ML estimates for known or invented materials.

compound	space group	theory	visible transmittance T_vis at a film thickness of 10 nm [%]
Sr7Ge10	R-3m	ML-r²SCAN	29.9